# Values estimated by a neural network for real and hypothetical materials (not calculations)

According to ML-r²SCAN+rVV10, CrKP$_{2}$Se$_{3}$S$_{4}$ (C2) has a bulk modulus B$_{0}$ of 21.0 GPa. At the ML-r2SCAN meta-GGA level, Fe$_{2}$BaB$_{2}$ (I4/mmm) shows a bulk modulus B$_{0}$ of 74 GPa. According to ML-r2SCAN meta-GGA, La$_{2}$Rh$_{2}$AsWO$_{2}$ (P4mm) has a bulk modulus B$_{0}$ of 134 GPa. According to ML-r²SCAN+rVV10, Ti$_{3}$MnSe$_{6}$ (R$\bar{3}$) has a bulk modulus B$_{0}$ of 53 GPa. According to ML-r2SCAN meta-GGA, Ta$_{4}$La$_{2}$Sr (P6$_{3}$/mmc) has a bulk modulus B$_{0}$ of 56 GPa. According to ML-r²SCAN+U, ZrSn$_{2}$Sr$_{3}$O$_{9}$ (P1) has a bulk modulus B$_{0}$ of 159 GPa. According to ML-r²SCAN+rVV10, BeSiAsP (I2$_{1}$2$_{1}$2$_{1}$) has a bulk modulus B$_{0}$ of 94 GPa. At the ML-r2SCAN meta-GGA level, HfPbGeO$_{5}$ (P$\bar{1}$) shows a bulk modulus B$_{0}$ of 86 GPa.